Output of a DFT surrogate for materials that may not exist

formula & space group & functional & K$_0$ [GPa] \\
\hline
Y2RhPd & Fm-3m & ML-r2SCAN & 109 \\
Rb$_2$MgSnTe$_4$ & I$\bar{4}$2m & ML-r2SCAN+rVV10 & 20.2 \\
MoGe$_{32}$Ga$_{31}$ & P$\bar{4}$3m & ML-r2SCAN & 70 \\
Pu$_2$Ru$_2$Sn & C2/c & ML-r2SCAN & 105 \\
Ce$_2$SbO$_2$ & I4/mmm & ML-r2SCAN & 72 \\
Zr$_{15}$Fe$_9$Co$_2$ & P$\bar{4}$m2 & ML-r2SCAN & 108 \\
CuGaTeSe & I2$_1$2$_1$2$_1$ & ML-r2SCAN+rVV10 & 65 \\
Li$_3$PtSc$_3$O$_8$ & R$\bar{3}$m & ML-r2SCAN & 105 \\
InAsSe$_3$ & P2$_1$/c & ML-r2SCAN & 15.9 \\
YIn2SnPd9Se28 & R3 & ML-r2SCAN+rVV10 & 60 \\
Pu$_4$SnCu$_5$ & P4/mmm & ML-r2SCAN & 76 \\
Mg$_3$AlGaAg$_4$Au$_3$ & P$\bar{6}$2m & ML-r2SCAN & 96 \\
Cr$_2$Fe$_3$Si$_4$Pt$_3$ & P$\bar{3}$m1 & ML-r2SCAN & 174 \\
MgMnZr$_2$O$_6$ & P$\bar{1}$ & ML-r2SCAN+U & 152 \\
Rb$_2$MgHfS$_4$ & P321 & ML-r2SCAN & 41.9 \\
platinum monogermanide (PtGe) & P2$_1$2$_1$2$_1$ & ML-r2SCAN & 150 \\